Learned estimates of DFT results for known or invented materials (not calculations).

At the ML-DD-r2SCANH with spin-orbit coupling level, K2Mg2Se3 in C2/c shows an excess of the smallest direct bandgap over the fundamental bandgap at the DD-r2SCANH level of 0.00 eV.
At the ML-DD-r2SCANH with spin-orbit coupling level, Fe2Cd5Te6S2 in #156 shows an excess of the smallest direct bandgap over the fundamental bandgap at the DD-r2SCANH level of 0.05 eV.
According to ML-DD-r2SCANH with spin-orbit coupling, Sb2As2OSe2S3 in #14 has an excess of the smallest direct bandgap over the fundamental bandgap at the DD-r2SCANH level of 0.08 eV.
According to ML-DD-r2SCANH with spin-orbit coupling, In2Ca3P4 in #11 has an excess of the smallest direct bandgap over the fundamental bandgap at the DD-r2SCANH level of 0.01 eV.
According to ML-DD-r2SCANH with spin-orbit coupling, Hf2Na2B2SeO11 in #10 has an excess of the smallest direct bandgap over the fundamental bandgap at the DD-r2SCANH level of 0.03 eV.
At the ML-DD-r2SCANH with spin-orbit coupling level, NaSrPa2NbO9 in C2/m shows an excess of the smallest direct bandgap over the fundamental bandgap at the DD-r2SCANH level of 0.04 eV.
According to ML-DD-r2SCANH with spin-orbit coupling, K3AsSe3 in #198 has an excess of the smallest direct bandgap over the fundamental bandgap at the DD-r2SCANH level of 0.01 eV.
At the ML-DD-r2SCANH with spin-orbit coupling level, Al2SiS in #38 shows an excess of the smallest direct bandgap over the fundamental bandgap at the DD-r2SCANH level of 0.25 eV.
At the ML-DD-r2SCANH with spin-orbit coupling level, K2SiTeO6 in #216 shows an excess of the smallest direct bandgap over the fundamental bandgap at the DD-r2SCANH level of 0.01 eV.
According to ML-DD-r2SCANH with spin-orbit coupling, Zn4SrO5 in #156 has an excess of the smallest direct bandgap over the fundamental bandgap at the DD-r2SCANH level of 0.00 eV.
At the ML-DD-r2SCANH with spin-orbit coupling level, LiLaS2 in P-421m shows an excess of the smallest direct bandgap over the fundamental bandgap at the DD-r2SCANH level of 0.01 eV.
According to ML-DD-r2SCANH with spin-orbit coupling, WSrGeN4 in #173 has an excess of the smallest direct bandgap over the fundamental bandgap at the DD-r2SCANH level of 0.04 eV.
At the ML-DD-r2SCANH with spin-orbit coupling level, RhInLu4O9 in #2 shows an excess of the smallest direct bandgap over the fundamental bandgap at the DD-r2SCANH level of 0.03 eV.
At the ML-DD-r2SCANH with spin-orbit coupling level, AsV2SbO8 in C2 shows an excess of the smallest direct bandgap over the fundamental bandgap at the DD-r2SCANH level of 0.11 eV.
At the ML-DD-r2SCANH with spin-orbit coupling level, ZrGd2O5 in #14 shows an excess of the smallest direct bandgap over the fundamental bandgap at the DD-r2SCANH level of 0.04 eV.
At the ML-DD-r2SCANH level, VLiSe3 in #15 shows an excess of the smallest direct bandgap over the fundamental bandgap at the DD-r2SCANH level of 0.10 eV.